Estimated by a model fitted to DFT

{"compound": "sinoite (disilicon dinitride oxide)", "system": "complex of titanium incorporated on the silicon sublattice and fluorine incorporated on the oxygen sublattice (Ti_Si–F_O)", "method": "surrogate HSE", "remark": "shallow levels aren't counted", "donor ionization energy (+/0) [eV]": 3.43}
{"compound": "diamond cubic Si", "space_group": "Fd-3m", "system": "I on Si's site next to S on Si's site", "method": "ML-predicted HSE", "remark": "shallow levels aren't counted", "E_CBM - E(3+/2+) [eV]": 0.7}
{"compound": "rhombohedral lanthanum aluminium oxide", "space_group": "R-3c", "system": "complex of lithium incorporated on the aluminum sublattice and calcium incorporated on the lanthanum sublattice (Li_Al–Ca_La)", "method": "surrogate HSE", "remark": "shallow levels aren't counted", "E_CBM - E(-/2-) [eV]": 4.19}
{"compound": "α-Al2O3", "space_group": "R-3c", "system": "Re on Al's site next to interstitial C", "method": "ML-estimated HSE", "remark": "shallow levels aren't counted", "E_CBM - E(6+/4+) [eV]": 6.72}
{"compound": "BN", "space_group": "F-43m", "system": "Si on B's site next to interstitial C", "method": "surrogate HSE", "remark": "shallow levels aren't counted", "E_CBM - E(2+/+) [eV]": 4.57}
{"compound": "2H-moly disulfide", "space_group": "P63/mmc", "system": "complex of titanium incorporated on the molybdenum sublattice and arsenic incorporated on the molybdenum sublattice (Ti_Mo–As_Mo)", "method": "ML-predicted HSE", "remark": "shallow levels aren't counted", "E_CBM - E(2-/3-) [eV]": 0.22}
{"compound": "zinc-blende ZnSe", "system": "complex of chlorine in an interstitial position and carbon in an interstitial position (Cl_i–C_i)", "method": "ML-predicted HSE", "remark": "shallow levels aren't counted", "donor ionization energy (+/0) [eV]": 1.33}
{"compound": "hexagonal gallium mononitride", "system": "complex of boron incorporated on the gallium sublattice and silver incorporated on the gallium sublattice (B_Ga–Ag_Ga)", "method": "estimated HSE", "remark": "shallow levels aren't counted", "E_CBM - E(0/-) [eV]": 2.27}